Estimates for ideal, clean interfaces

| Formula | Theory | Remark | Work of separation [J/m²] |
|---|---|---|---|
| P63/mmc Zr3Al3C5 (0001)/Fm-3m Pt (111) stack | ML-predicted r²SCAN+rVV10 | - | 4.44 |
| Fm-3m Ca (110)/Cmc21 Cs2S3 (010) stack | ML-predicted r²SCAN+rVV10 | this method failed a lab check: work of separation | 0.84 |
| Fddd Sc2Se3 (001)/Fm-3m BaF2 (110) stack | ML-predicted r²SCAN+rVV10 | - | 0.94 |
| Pm-3m NiAl (110)/Pnma Na2S5 (110) stack | ML-predicted r²SCAN+rVV10 | this method failed a lab check: work of separation | 1.2 |